Machine-learning estimates, not calculations

A complex of a substitutional S impurity at the C site and a substitutional F impurity at the C site (SC–FC) in 4H-SiC was studied in estimated HSE (remark: shallow levels aren't counted), where its ε(0/+) − E$_{v}$ equals 2.76 eV. Within ML-HSE, Ta on Al's site next to interstitial Cu in alpha-Al2O3 (R-3c) is found to have a pairing energy (> 0 is attractive) for Ta$_{Al}$′ + Cu$_{i}^{•}$ → (Ta$_{Al}$–Cu$_{i}$)$^{×}$ of 1.76 eV. Within ML-predicted HSE, P on O's site next to interstitial Ni in monoclinic HfO2 (P21/c) (remark: shallow levels aren't counted) is found to have an ε(+/3+) − E$_{v}$ of 2.15 eV.